- Sr24CrHf5O36 in P-3, antisite Hf on the O sublattice: ML-HSE06 hybrid DFT (remark: further charges may be stable) (0/−) acceptor level above the valence band 3.04 eV